Estimates from a network trained on simulations for real and hypothetical materials (not first-principles results):

compound  space group  case  functional  remark  transition level above valence band (+1/0) [eV]
ordered CdTe0.25Se0.75  Pmm2  Cl_Te  ML-DFT-HSE06  further charges may be stable  1.3
Ba5Nb4S15  P-3m1  V_S  ML-DD-RSH-CAM  further charges may be stable  1.4
ZnBeSi2N4  I-4  Al_Zn  ML-r²SCAN with HSE06 band edges  further charges may be stable  4.7
Rb2BeGeSe4  I-4  V_Se  ML-r²SCAN with HSE06 band edges  further charges may be stable  0.7
NaW2O5(SbO4)  P212121  V_Sb  ML-DFT-HSE06  further charges may be stable  1.1
scandium(III) molybdate (Sc2Mo3O12)  Pbcn  H_i  ML-DD-RSH-CAM  further charges may be stable  5.4
AgMgGaTe3  Cm  Ga_Mg  ML-r²SCAN+rVV10 with HSE06 band edges  further charges may be stable  1.0
Mg6TiO8  Fm-3m  Nb_Ti  ML-DD-RSH-CAM  further charges may be stable  5.3
CaZn3O4  Cm  La_Ca  ML-DFT-HSE06  further charges may be stable  3.0
zinc-blende magnesium monosulfide  -  V_S  ML-r²SCAN with HSE06 band edges  further charges may be stable  2.5
LuMgAlSe4  Imma  Ni_Mg  ML-DD-RSH-CAM  further charges may be stable  0.3
monoclinic monocalcium gallate  -  Si_Ga  ML-r²SCAN with HSE06 band edges  further charges may be stable  4.9
half-Heusler DyPtSb  -  Mn_Sb  ML-DFT-HSE06  further charges may be stable; 4f levels left out  0.0
CoAs3  Im-3  S on As's site  ML-r²SCAN with HSE06 band edges  further charges may be stable  0.2
PtN2  Pa-3  O on N's site  ML-DFT-HSE06  further charges may be stable  1.6
ordered MgSi0.75Sn0.25As2  I-42d  P_Sn  ML-DD-RSH-CAM  further charges may be stable  1.6
SiB4S8  F-43m  Si_i  ML-DFT-HSE06  further charges may be stable  1.6
C8H7BrO  Cc  Ag_Br  ML-r²SCAN with HSE06 band edges  further charges may be stable  1.2
double perovskite Sr2InNbO6  P21/c  La_Sr  ML-DFT-HSE06  further charges may be stable  4.5
Ba2SiSe4  P21/m  P_Si  ML-DFT-HSE06  further charges may be stable  1.9
ErCuS2  Pnma  Mg_Er  ML-r²SCAN with HSE06 band edges  further charges may be stable; 4f levels left out  0.1
C7H7NO6Sr  P-1  Nd_Sr  ML-DFT-HSE06  further charges may be stable; 4f levels left out  3.9
ordered Sr0.5Ca0.5P  P-62m  S_P  ML-r²SCAN+rVV10 with HSE06 band edges  further charges may be stable  0.1
YbCoO3  Pnma  interstitial Yb  ML-DFT-HSE06  further charges may be stable  2.9
BaZnAsF  P4/nmm  Sm_Ba  ML-DFT-HSE06  further charges may be stable; 4f levels left out  1.0
Ga10Mo3PbO23  C2/m  O_i  ML-r²SCAN with HSE06 band edges  further charges may be stable  0.8
ordered Mg0.2Cd0.8S  P3m1  Mg_i  ML-DFT-HSE06  further charges may be stable  2.4
SmGa3S6  C2/m  S_i  ML-r²SCAN+rVV10 with HSE06 band edges  further charges may be stable; 4f levels left out  0.7
Pr2(HAsO3)3·H2O  P21/c  O_i  ML-DD-RSH-CAM  further charges may be stable; 4f levels left out  2.3
Ca2Al2Hf2O9  Pbcn  Nb_Hf  ML-r²SCAN with HSE06 band edges  further charges may be stable  4.2
Hg5In2S8  I-4m2  S_Hg  ML-DD-RSH-CAM  further charges may be stable  0.9
NdY3BrO4F3  P21/m  Zr_Nd  ML-r²SCAN with HSE06 band edges  further charges may be stable; 4f levels left out  4.5